Estimated by a model fitted to DFT

When La in place of one Ga atom next to a Li atom at an interstitial site in zinc-blende GaAs is calculated with ML-HSE06, the energy released by the reaction La_Ga(0) + Li_i(+1) → La_Ga–Li_i(+1) is 0.16 eV.